Surrogate-model predictions

compound	method	remark	work of separation [J/m²]
HfN(100) on top of AgInS2(110)	ML-predicted r2SCAN+rVV10	this method failed a lab check: work of separation	1.58
Sc3InN(100) on top of CaMg2Sb2(10-11)	ML-predicted r2SCAN+rVV10	this method failed a lab check: work of separation	1.32
MoP(10-11) on top of Ti5Te4(100)	ML-predicted r2SCAN+rVV10	-	1.34
Fd-3m Si(111) on R-3m SnSb2Te4(0001)	ML-predicted r2SCAN+rVV10	-	1.03
YCo5(11-21) on top of ScNiSb(110)	ML-predicted r2SCAN+rVV10	this method failed a lab check: work of separation	2.88
YPt3(111) on top of PbClF(001)	ML-predicted r2SCAN+rVV10	this method failed a lab check: work of separation	0.83
ThRh3(110) on top of Li2Te(111)	ML-predicted r2SCAN+rVV10	this method failed a lab check: work of separation	1.78
Pb3O4(100) on top of K2PtCl6(110)	ML-predicted r2SCAN+rVV10	-	0.34
Ga(010) on CaSnO3(001) (orthorhombic perovskite structure)	ML-predicted r2SCAN+rVV10	this method failed a lab check: a work of adhesion's change between two substrates	1.52
VB2(10-12) on top of hexagonal C(0001)	ML-predicted r2SCAN+rVV10	-	1.07
P42/mnm CrO2(100) on Pm-3m VTc(111)	ML-predicted r2SCAN+rVV10	-	3.19
LiI(110) on top of LiCl(100)	ML-predicted r2SCAN+rVV10	-	0.23
Pd(100) on top of In(101)	ML-predicted r2SCAN+rVV10	-	3.55
Sb(01-15) on top of V2C(010)	ML-predicted r2SCAN+rVV10	-	2.62
Cmcm CaAg(001) on Fm-3m Pt(100)	ML-predicted r2SCAN+rVV10	-	3.69
B13C2(01-12) on top of Li(110)	ML-predicted r2SCAN+rVV10	-	3.03
Pd(110) on top of AlAs(100)	ML-predicted r2SCAN+rVV10	this method failed a lab check: work of separation	3.55
Pm-3m Ni3Si(111) on Cmc21 Si2N2O(010)	ML-predicted r2SCAN+rVV10	this method failed a lab check: work of separation	2.38
film of Cu(111) on TiC(110) (rock salt type)	ML-predicted r2SCAN+rVV10	this method has passed no lab check, and failed one on pairs that react	3.57
hexagonal NbN(10-10) on top of Te4O9(0001)	ML-predicted r2SCAN+rVV10	this method failed a lab check: work of separation	0.44
YSi(111) on top of ZrW2(110)	ML-predicted r2SCAN+rVV10	-	3.18
TaSb2(10-1) on top of TeO2(100)	ML-predicted r2SCAN+rVV10	this method failed a lab check: work of separation	0.38
Zr3O(10-11) on top of NdCd(110)	ML-predicted r2SCAN+rVV10	-	2.45
PtAl(111) on top of Al(110)	ML-predicted r2SCAN+rVV10	-	3.42